# Values estimated by a neural network for possibly hypothetical materials (not calculations)

[ML-r2SCAN] trigonal Zn6BN4 (space group P3m1): magnetic moment = 0.000 Bohr magnetons per atom
[ML-r2SCAN] monoclinic Be2SrO3 (space group C2/m): magnetic moment = 0.000 Bohr magnetons per atom